Task: estimate the ML-r²SCAN result for rhombohedral Ti2Co3Cu [R-3m, No. 166].
Answer: log moment slope with log volume 1.8

Task: estimate the ML-r²SCAN+rVV10 shifted to the HSE06 gap result for monoclinic BiAtBr2 [C2/m, No. 12].
Answer: refractive index at long wavelengths 2.5

Task: estimate the ML-r²SCAN result for hexagonal BaMn2In9 [P6/mmm, No. 191].
Answer: resistivity times mean free path along worst axis 29 ×10⁻¹⁶ Ω m²

Task: estimate the ML-r²SCAN result for monoclinic Rh3InGe4 [Pm, No. 6].
Answer: highest plasma frequency 4.7 eV

Task: estimate the ML-r²SCAN result for YTi4Ir5 [P4/mmm].
Answer: states at the Fermi level 0.7 per eV per atom

Task: estimate the ML-r²SCAN result for the neutral As vacancy (V_As) in hexagonal Sr6NpCu3AsS8 [P6_3/mmc, No. 194].
Answer: change of the net moment by a vacancy 0.55 μB

Q: What does ML-r²SCAN give for orthorhombic Ta2V3Cr [Pmm2, No. 25]?
A: The interband ε2 (1 eV) is 45.

Task: estimate the ML-r²SCAN+rVV10 result for the (102) face of tetragonal InSTe [P4_2/mmc, No. 131].
Answer: tensile surface stress averaged over directions 0.5 N/m

Task: estimate the ML-r²SCAN result for MnZrS3 [Pnma].
Answer: vibrational free energy (100 K) 35 meV/atom

Task: estimate the ML-r²SCAN result for cubic NaAg6S8 [Fm-3m, No. 225].
Answer: Young's modulus 41 GPa

Q: What does ML-r²SCAN give for trigonal RbGdP2S6 [P-3, No. 147]?
A: The Curie Weiss temperature is -5 K.

Q: What does ML-DD-RSH-CAM give for an I atom occupying a Se lattice site (I_Se) in orthorhombic Th2Se5 [Pbcn, No. 60] (remark: further charges may be stable)?
A: The transition level below conduction band (0/-1) is 0.1 eV.

Task: estimate the ML-r²SCAN result for monoclinic Pd8Zn2In [C2/m, No. 12].
Answer: states at the Fermi level 0.35 per eV per atom

Q: What does ML-r²SCAN give for monoclinic Sc4CoAs [C2/c, No. 15]?
A: The universal anisotropy index is 2.7.

Task: estimate the ML-r²SCAN shifted to the HSE06 gap result for monoclinic KGePO5 [C2/c, No. 15].
Answer: efficiency of an ideal solar cell 0.5 μm thick by direct absorption 0 %

Task: estimate the ML-r²SCAN+rVV10 result for K3AgTe2 [F-43m].
Answer: cohesive energy 2.7 eV/atom